Machine-learning estimates, not calculations

Within estimated r²SCAN+rVV10, an orthorhombic SiS2 (100)/hexagonal BaAgSb (0001) stack is found to have a work of separation W_sep of 0.31 J m⁻².
Within estimated r²SCAN+rVV10, Be(0001) on LiGaO2(010) (β-NaFeO2 structure) (remark: this method failed a lab check: a work of adhesion's change between two substrates) is found to have a work of separation W_sep of 1.61 J m⁻².
an orthorhombic MoP2 (010)/cubic CaSe (100) stack was studied in estimated r²SCAN+rVV10 (remark: this method failed a lab check: work of separation), where its work of separation W_sep equals 0.4 J m⁻².
Pnma GeSe(100) on I4/mmm BaO2(001) was studied in estimated r²SCAN+rVV10, where its work of separation W_sep equals 0.43 J m⁻².
Within estimated r²SCAN+rVV10, a tetragonal FeNi (101)/loellingite FeAs2 (010) stack (remark: this method failed a lab check: work of separation) is found to have a work of separation W_sep of 2.61 J m⁻².
a monoclinic TaON (100)/antiperovskite Sr3BiN (100) stack was studied in estimated r²SCAN+rVV10, where its work of separation W_sep equals 2 J m⁻².
Within estimated r²SCAN+rVV10, an antifluorite Ir2P (100)/tetragonal Ga2Te5 (101) stack (remark: this method failed a lab check: work of separation) is found to have a work of separation W_sep of 3.03 J m⁻².
Within estimated r²SCAN+rVV10, a bcc Li (110)/hexagonal YGa2 (10-11) stack is found to have a work of separation W_sep of 1.67 J m⁻².
a C49 ZrSi2 (010)/tetragonal Ni2B (211) stack was studied in estimated r²SCAN+rVV10, where its work of separation W_sep equals 4.03 J m⁻².
Within estimated r²SCAN+rVV10, a cubic Nb3Ge (100)/tetragonal TiAl3 (001) stack is found to have a work of separation W_sep of 3.41 J m⁻².
Within estimated r²SCAN+rVV10, Pm-3m SrMg(100) on R-3m RbLaO2(10-14) (remark: this method failed a lab check: work of separation) is found to have a work of separation W_sep of 0.71 J m⁻².
R-3m Bi2Te2Se(0001) on P21/m PbTi3O7(100) was studied in estimated r²SCAN+rVV10, where its work of separation W_sep equals 0.28 J m⁻².
a tetragonal ZnSnAs2 (110)/cubic SrZrO3 (110) stack was studied in estimated r²SCAN+rVV10, where its work of separation W_sep equals 1.18 J m⁻².
Within estimated r²SCAN+rVV10, a film of Ti (0001) on corundum-structured In2O3 (01−12) (remark: this method failed a lab check: a work of adhesion's change between two substrates) is found to have a work of separation W_sep of 4.98 J m⁻².
Within estimated r²SCAN+rVV10, a hexagonal BaAgSb (0001)/rhombohedral IrF3 (0001) stack is found to have a work of separation W_sep of 2.34 J m⁻².
Within estimated r²SCAN+rVV10, a 4H SiC (0001)B/hexagonal K3Sb (10-10) stack is found to have a work of separation W_sep of 1.4 J m⁻².
Within estimated r²SCAN+rVV10, an orthorhombic YGe (010)/hcp Os (0001) stack is found to have a work of separation W_sep of 3.64 J m⁻².
Ama2 Sr2SnS4(100) on Fm-3m Ar(110) was studied in estimated r²SCAN+rVV10, where its work of separation W_sep equals 0.14 J m⁻².
Cmcm CaAg(010) on P63/mmc Ti3AlC2(0001) was studied in estimated r²SCAN+rVV10, where its work of separation W_sep equals 2.01 J m⁻².
a cubic Ar (111)/rhombohedral RbSmS2 (0001) stack was studied in estimated r²SCAN+rVV10, where its work of separation W_sep equals 0.09 J m⁻².
an α-V3S (110)/orthorhombic Ta5B6 (010) stack was studied in estimated r²SCAN+rVV10, where its work of separation W_sep equals 4.76 J m⁻².
a hcp Lu (0001)/L12 ScRh3 (100) stack was studied in estimated r²SCAN+rVV10, where its work of separation W_sep equals 5.22 J m⁻².
Within estimated r²SCAN+rVV10, a C15 PrMg2 (110)/bcc Na (110) stack is found to have a work of separation W_sep of 0.91 J m⁻².
Within estimated r²SCAN+rVV10, a bcc Cs (110)/fcc Cu (110) stack is found to have a work of separation W_sep of 0.92 J m⁻².